# Learned estimates of DFT results for materials that may not exist

[ML-r²SCAN] potassium molybdenum sulfide K2MoS4 [I-43m], neutral S monovacancy (V_S), sulfur chemical potential at its upper limit: defect formation energy = 2.48 eV
[ML-r2SCAN+rVV10] CaAgScS3 [P21/m], neutral S vacancy, S-rich: defect formation energy = 1.82 eV
[ML-r²SCAN] Bi6TeO12 [C2/m], neutral O monovacancy (V_O), oxygen chemical potential at its upper limit: defect formation energy = 2.09 eV
[ML-r²SCAN] intermetallic Y3NbRu4 [P4/mmm], neutral Nb monovacancy (V_Nb), niobium chemical potential at its upper limit: defect formation energy = 3.59 eV
[ML-r²SCAN] SrNb2O6 [C2/m], neutral O vacancy, O-rich: defect formation energy = 5.82 eV
[ML-r²SCAN] sodium gallium oxide NaGaO2 [R-3m], neutral O monovacancy (V_O), oxygen chemical potential at its upper limit: defect formation energy = 5.78 eV
[ML-r²SCAN] Y4N2S3 [C2/m], neutral Y monovacancy (V_Y), yttrium chemical potential at its upper limit: defect formation energy = 8.87 eV
[ML-r²SCAN] LiAlH4 [P21/c], neutral Al vacancy, Al-rich: defect formation energy = 2.61 eV
[ML-r²SCAN] manganese rhodium oxide MnRh2O6 [P4_2/mnm], neutral O monovacancy (V_O), oxygen chemical potential at its upper limit: defect formation energy = 3.01 eV
[ML-r²SCAN] strontium ruthenium copper nitride Sr2RuCuN [P4/mmm], neutral N monovacancy (V_N), nitrogen chemical potential at its upper limit: defect formation energy = 3.34 eV
[ML-r²SCAN] calcium silver oxide Ca4AgO5 [I4/m], neutral Ca monovacancy (V_Ca), calcium chemical potential at its upper limit: defect formation energy = 7.27 eV
[ML-r2SCAN+U] bismuth copper fluoride BiCuF6 [R-3], neutral Cu monovacancy (V_Cu), copper chemical potential at its upper limit: defect formation energy = 7.43 eV
[ML-r²SCAN] intermetallic Dy2Pd4Ga3 [Cmce], neutral Ga monovacancy (V_Ga), gallium chemical potential at its upper limit: defect formation energy = 1.62 eV
[ML-r²SCAN] intermetallic V2Pd8Cu [C2/m], neutral Cu monovacancy (v_Cu), copper chemical potential at its upper limit: defect formation energy = 1.22 eV
[ML-r²SCAN] yttrium silicide YSi2 [Cmcm], neutral Y monovacancy (V_Y), yttrium chemical potential at its upper limit: defect formation energy = 3.98 eV
[ML-r2SCAN+rVV10] Cu2HgSnSe3S [Cm], neutral Cu vacancy, Cu-rich: defect formation energy = 0.44 eV
[ML-r²SCAN] titanium magnesium nitride Ti2MgN [Cmcm], neutral N monovacancy (V_N), nitrogen chemical potential at its upper limit: defect formation energy = 4.51 eV
[ML-r²SCAN] Cu21W11Te4S40 [P1], neutral Cu monovacancy (V_Cu), copper chemical potential at its upper limit: defect formation energy = 1.09 eV
[ML-r²SCAN] MgF2 [Fd-3], neutral F vacancy, F-rich: defect formation energy = 7.17 eV
[ML-r²SCAN] magnesium selenide MgSe [P4/nmm], neutral Mg monovacancy (V_Mg), magnesium chemical potential at its upper limit: defect formation energy = 4.52 eV
[ML-r²SCAN] KAgPS3 [C2/m], neutral K monovacancy (V_K), potassium chemical potential at its upper limit: defect formation energy = 4.05 eV
[ML-r²SCAN] calcium platinum silicide Ca2Pt3Si5 [Ibam], neutral Pt monovacancy (V_Pt), platinum chemical potential at its upper limit: defect formation energy = 2.66 eV
[ML-r²SCAN] intermetallic Nb3Ni4Pt2 [I4/mmm], neutral Ni monovacancy (V_Ni), nickel chemical potential at its upper limit: defect formation energy = 1.65 eV
[ML-r²SCAN] Hf2FeGa [Fm-3m], neutral Fe vacancy, Fe-rich: defect formation energy = 0.68 eV
[ML-r2SCAN+rVV10] samarium calcium cadmium selenide Sm8CaCd3Se16 [Cmc2_1], neutral Se monovacancy (V_Se), selenium chemical potential at its upper limit: defect formation energy = 3.16 eV
[ML-r²SCAN] scandium titanium nitride Sc2TiN3 [Imma], neutral N monovacancy (V_N), nitrogen chemical potential at its upper limit: defect formation energy = 3.81 eV
[ML-r²SCAN] Ca2AlIr3Ge4 [P-4m2], neutral Al vacancy, Al-rich: defect formation energy = 1.51 eV
[ML-r2SCAN+rVV10] LuGaAs2 [P-4m2], neutral Lu vacancy, Lu-rich: defect formation energy = 4.82 eV
[ML-r²SCAN] Na2Th(PO4)2 [C2/c], neutral Na monovacancy (V_Na), sodium chemical potential at its upper limit: defect formation energy = 5.32 eV
[ML-r2SCAN+rVV10] lead uranium iodide Pb3UI3 [Pm-3m], neutral I monovacancy (V_I), iodine chemical potential at its upper limit: defect formation energy = 2.80 eV
[ML-r²SCAN] tin arsenide SnAs [Fm-3m], neutral Sn monovacancy (V_Sn), tin chemical potential at its upper limit: defect formation energy = 0.90 eV
[ML-r²SCAN] lead zirconium oxide PbZrO3 [R-3], neutral O monovacancy (V_O), oxygen chemical potential at its upper limit: defect formation energy = 5.37 eV